formula, symmetry, case, theory, remark, result
Sm2ThS5, Pnma, thorium-on-sulfur antisite defect (ThS), ML-r²SCAN with HSE06 band edges, further charges may be stable; 4f levels left out, (+/0) defect level above the top of the valence band 2.0 eV
melt-quenched amorphous AlSiTiOx (Al:Si:Ti = 48:42:10), -, -, ML-DFT (r2SCAN), a learned potential made the glass, zero-frequency dielectric constant 6.7
SeS7, P-1, -, ML-r²SCAN+rVV10, -, m_h 2.0 m0
Ba3MgZn3, Cmcm, -, ML-DFT (r2SCAN), -, shear modulus of elasticity 8 GPa
In2GaAlS6, C2/c, -, ML-GW (G₀W₀@r²SCAN), -, estimated energy gap 2.9 eV
CoInCr4S8, F-43m, -, ML-DFT (r2SCAN), without LO-TO splitting, maximum zone-center phonon frequency (no LO-TO splitting) 378 cm^-1
P31c Si3N4(10-10) on P-4m2 AlInP2(100) [zincblende (110)], -, -, ML-r²SCAN+rVV10 with HSE06 band edges, -, VBO (Si3N4 relative to AlInP2) -1.2 eV
Ba3Al2P4, C2/c, "potassium on the barium site (KBa), at the allowed chemical potentials that minimize its formation energy", ML-r²SCAN with HSE06 band edges, further charges may be stable, E_form (E_F at midgap) 0.1 eV
Zn3Pd3Ru4, P2_1, -, ML-DFT (r2SCAN), -, estimated energy gap 0.0 eV
(0001) TlK2Li(PO4)2 surface, P-3m1, from the bulk band edges, ML-hybrid DFT (HSE06), -, ionization potential (IP) 6.8 eV
GdV3O6, P2_12_12_1, -, ML-hybrid DFT (HSE06), -, ε_∞ 5.3
"melt-quenched amorphous Ga–Ge–Sb–Te–S (24 at.% Ga, 12 at.% Ge, 27 at.% Sb, 22 at.% Te and 15 at.% S)", -, -, ML-r²SCAN+D3, a learned potential made the glass, energy of formation (E_form) -0.2 eV/atom
amorphous Zn27In73, -, -, ML-r²SCAN with HSE06's shift, a learned potential made the glass; this method failed a lab check, estimated optical band gap E_g from the Tauc plot 1.2 eV
IrZn2Sb, Cmmm, -, ML-DFT (r2SCAN), -, resistivity ρ at 300 K 35 μΩ-cm
"melt-quenched amorphous Ga–Ge–Sb (34 at.% Ga, 60 at.% Ge and 6 at.% Sb)", -, -, ML-DFT (r2SCAN), a learned potential made the glass, zero-frequency dielectric constant 22
film of Na(110) on anatase-structured TiO2(001), -, -, ML-r²SCAN+rVV10, this method failed a lab check, ideal work of separation (W_sep) 1.3 J/m^2